Calculated results with some random noise added

## bixbyite Y2O3, H atom at an interstitial site
approximate HSE06 results
(+1/-1) level measured from the valence band maximum: 3.86 eV

## β-Ga2O3, Be_Ga-Fe_Ga complex
approximate HSE06 results
complex binding energy, Be_Ga(0) + Fe_Ga(0) → Be_Ga–Fe_Ga(0): 0.3 eV

## α-Ge, Bi on Ge's site next to Bi on Ge's site
approximate HSE06 results
charge-neutral pair binding energy: 1.09 eV

## monoclinic HfO2, Ba at a Hf site next to La substituting for Hf
approximate HSE06 results
remark: the host may rearrange around Ba_Hf–La_Hf(-1)
transition level for -1/-3 relative to the VBM: 1.4 eV

## HfZrO4 (space group Pc), nearest-neighbour pair of one Sr atom in place of a host Hf atom and the H interstitial, an ordered alloy
approximate HSE06 results
remark: the host may rearrange around Sr_Hf–H_i(+2); the host may rearrange around Sr_Hf(+2)
binding energy (Fermi level at the host's own trapped hole's level): 0.09 eV

## BN, Ni atom at an interstitial site in the +2 charge state, zinc-blende, unpaired electrons: 2
approximate r2SCAN results
long-range migration barrier (in all three dimensions): 1.77 eV

## α-Al2O3, C_Al-O_i complex
approximate HSE06 results
remark: the host may rearrange around C_Al–O_i(+3)
association energy for C_Al(+2) + O_i(+1) → C_Al–O_i(+3): 1.69 eV

## Ti, Mg_Ti–V_Ti complex, hcp
approximate r2SCAN results
migration energy (within the (0 0 1) plane): 0.79 eV

## orthorhombic Si2N2O, nitrogen substituting for oxygen beside boron replacing a silicon atom
approximate HSE06 results
ε(+2/+1) above the valence band maximum: 1.1 eV

## La2O3 (space group P-3m1), migration of interstitial Ta, hexagonal, charge +5
approximate r2SCAN results
migration enthalpy (within the (0 0 1) plane): 1.39 eV

## α-quartz SiO2, substitutional C on the Si site as a nearest neighbour of C on the O sublattice
approximate HSE06 results
binding energy in the neutral charge state: 2.38 eV

## sphalerite (ZnS), extra H atom between lattice sites immediately neighbouring a vacancy left by a missing S atom
approximate HSE06 results
binding energy in the neutral charge state: 1.69 eV

## 4H-SiC (space group P63mc), extra, interstitial fluorine atom beside magnesium at a silicon site
approximate HSE06 results
fixed-charge binding energy for Mg_Si(-2) + F_i(+1) → Mg_Si–F_i(-1): 2 eV

## rock-salt ZrN, Sn_Zr–V_Zr pair
approximate r2SCAN results
rate-limiting migration barrier (in all three dimensions): 3.15 eV

## wurtzite GaN, Mn_int carrying total charge +2, unpaired electrons: 5
approximate r2SCAN results
migration barrier (within the (0 0 1) plane): 1.66 eV

## zinc-blende InP, Cd substituting for In with the Be_In substitutional defect as its nearest neighbour
approximate HSE06 results
remark: the host may rearrange around Be_In–Cd_In(0)
fixed-charge binding energy (q = 0): 0.24 eV

## SiGe, ordered as zinc blende (the real alloy is random), V_Ge-F_i complex
approximate HSE06 results
remark: v_Ge–F_i(+1) can rearrange into a lower defect; v_Ge–F_i can rearrange into a lower defect
ε(+1/-1) − E_V: 0.02 eV

## wurtzite AlN (space group P63mc), C on N's site next to interstitial H
approximate HSE06 results
remark: C_N–H_i(+4) may not be converged
energy gain upon C_N(+3) + H_i(+1) → C_N–H_i(+4): 0.07 eV

## C (space group Fd-3m), diffusing Sb interstitials in the +1 charge state, diamond-cubic, unpaired electrons: 2
approximate r2SCAN results
remark: The final single points moved r2SCAN's barrier by +0.16 eV, so it depends on the k-points, or on which electronic state a run finds; If the spin changes on the way, to 0 unpaired electrons, the barrier in r2SCAN could be as low as 5.20 eV; If the spin changes on the way, to 0 unpaired electrons, the barrier in HSE06 could be as low as 5.27 eV
energy barrier for diffusion (excluding formation) (in all three dimensions): 6.53 eV

## InGaZnO4 (space group P2/m), substitutional W on the In site directly beside Sn substituting for Ga, an ordered alloy
approximate HSE06 results
remark: Sn_Ga–W_In(+4) can rearrange into a lower defect; Sn_Ga–W_In(+4) may not be converged; W_In(+3) may not be converged
reaction energy gain for Sn_Ga(+1) + W_In(+3) → Sn_Ga–W_In(+4): -0.69 eV

## bixbyite In2O3, nearest-neighbour configuration of the O interstitial and an interstitial O atom
approximate HSE06 results
location of ε(0/-2) above the valence band edge: 2.56 eV

## diamond cubic Si (space group Fd-3m), Ge_Si-Co_i complex
approximate HSE06 results
pair binding energy at total charge +1: -0.03 eV

## β-Si3N4, C replacing a Si atom next to Hf substituting for Si
approximate HSE06 results
binding energy of the complex formed via C_Si(+1) + Hf_Si(0) → C_Si–Hf_Si(+1): 0.99 eV

## ZnTe (space group F-43m), Al_Zn-V_Zn complex
approximate HSE06 results
binding energy of the neutral pair: 1.91 eV

## monoclinic ZrO2 (space group P21/c), F_O substitution paired with scandium on the zirconium site
approximate HSE06 results
binding energy when E_F lies at the conduction band's bottom: 0.64 eV

## quartz-type GeO2, vacancy of O next to interstitial H
approximate HSE06 results
remark: v_O–H_i(+3) may not be converged
transition level above valence band (+3/+1): 2.28 eV

## TiO2, interstitially diffusing Hf [+4], anatase
approximate r2SCAN results
long-range migration barrier (in all three dimensions): 2.03 eV

## SnO2, Zr_Sn-V_Sn pair [-4], rutile
approximate HSE06 results
activation energy for migration (in all three dimensions): 3.58 eV

## wurtzite ZnO, 1NN complex of an extra Li atom between lattice sites with substitutional S on the O site
approximate HSE06 results
complex binding energy, S_O(0) + Li_i(+1) → S_O–Li_i(+1): 0.32 eV

## Sc2O3 (space group Ia-3), Mo migration by the interstitial mechanism, bixbyite, charge +2, unpaired electrons: 2
approximate r2SCAN results
long-range migration barrier (in all three dimensions): 2.6 eV